Output of a DFT surrogate for known or invented materials (not simulated directly).

We ran ML-DFT (r2SCAN) on O (space group P3121) and found that its electronic part of the relative permittivity at the r²SCAN level is 2.93.
When O3-KCrS2 is calculated with ML-hybrid DFT (HSE06), the ion-clamped dielectric constant is 5.83.
We ran ML-r²SCANh on F8 In1 Na1 O2 Ti2 (space group C2) and found that its ion-clamped dielectric constant is 2.56.
When Ba3SrCa4Te8 (space group P-6m2) is calculated with ML-DFT (r2SCAN), the electronic part of the relative permittivity at the r²SCAN level is 5.66.
We ran ML-DFT (r2SCAN) on F12 I2 Sr7 (space group I4/mmm) and found that its electronic part of the relative permittivity at the r²SCAN level is 2.64.
We ran ML-DFT (r2SCAN) on Am1 Ca2 O6 Sb1 (space group Pc) and found that its ion-clamped dielectric constant is 4.19.
We ran ML-HSE06, on the structure from r²SCAN on Mn1 O6 Sr1 Te1 (space group P312) and found that its ion-clamped dielectric constant is 3.78.
We ran ML-DFT (r2SCAN) on Al1 S6 Sc1 Y2 (space group P21/c) and found that its ion-clamped dielectric constant is 6.98.
When Ba1 O6 Sc2 Ti1 (space group R3) is calculated with ML-DFT (r2SCAN), the ion-clamped dielectric constant is 4.64.
We ran ML-hybrid DFT (HSE06) on Ag4ZrSe4 (space group I-42m) and found that its ion-clamped dielectric constant is 6.35.
We ran ML-DFT (r2SCAN) on Bi2S3 (space group P23) and found that its electronic part of the relative permittivity at the r²SCAN level is 10.4.
When Ga1 Na1 Te4 Zn2 (space group I-42m) is calculated with ML-hybrid DFT (HSE06), the ion-clamped dielectric constant is 6.86.
We ran ML-DFT (r2SCAN) on LiMo3O8 (space group C2/m) and found that its electronic part of the relative permittivity at the r²SCAN level is 4.70.
We ran ML-hybrid DFT (HSE06) on Gd2 Mg2 O5 (space group Cmcm) and found that its ion-clamped dielectric constant is 3.70.
We ran ML-DFT (r2SCAN) on Ca1 Ce1 O3 (space group R-3) and found that its electronic part of the relative permittivity at the r²SCAN level is 4.31.
We ran ML-r²SCAN and r²SCAN+rVV10 on ScGaSiO5 (space group Pbcn) and found that its ion-clamped dielectric constant is 3.43.
When Ge3 Se4 (space group P21/c) is calculated with ML-DFT (r2SCAN), the electronic part of the relative permittivity at the r²SCAN level is 10.9.
We ran ML-DFT (r2SCAN) on Pd1 S2 Se2 Sn1 (space group P212121) and found that its electronic part of the relative permittivity at the r²SCAN level is 10.7.
We ran ML-r²SCAN and r²SCAN+rVV10 on Au7 I1 P10 (space group P-62m) and found that its ion-clamped dielectric constant is 13.6.
We ran ML-DFT (r2SCAN) on La2 O7 Th2 (space group Fd-3m) and found that its ion-clamped dielectric constant is 4.23.
We ran ML-hybrid DFT (HSE06) on B1 Li1 S2 (space group I-42d) and found that its ion-clamped dielectric constant is 4.99.
When ordered Mg0.5Zn0.5S (space group P3m1) is calculated with ML-DFT (r2SCAN), the ion-clamped dielectric constant is 4.57.
We ran ML-DFT (r2SCAN) on Mg1 O4 S1 (space group I41/amd) and found that its electronic part of the relative permittivity at the r²SCAN level is 2.58.
We ran ML-hybrid DFT (HSE06) on La1 O3 V1 (space group P21/m) and found that its ion-clamped dielectric constant is 4.82.